Estimates for ideal, clean interfaces

- R-3c Ga2O3(0001) on R-3m Ba3As2O8(0001): ML-estimated r2SCAN+rVV10 work of separation 1.32 J/m²
- Ba2SnO4 (001)/RuAl2 (001): ML-estimated r2SCAN+rVV10 work of separation 0.88 J/m²
- Pm-3m ErMg(100) on Cmcm ScSi(111): ML-estimated r2SCAN+rVV10 work of separation 2.3 J/m²
- CrO2 (101)/Ti2AlN (0001): ML-estimated r2SCAN+rVV10 work of separation 5.91 J/m²
- Fm-3m VN(100) on Immm Nb3B4(001): ML-estimated r2SCAN+rVV10 work of separation 3.09 J/m²
- YB6 (110)/Mo2N (001): ML-estimated r2SCAN+rVV10 work of separation 3.14 J/m²
- P63/mmc AuSn(0001) on Imm2 Cu2SnTe3(101): ML-estimated r2SCAN+rVV10 work of separation 1.22 J/m²
- TaO2 (100)/SeO2 (100): ML-estimated r2SCAN+rVV10 (remark: this method failed a lab check: work of separation) work of separation 1.03 J/m²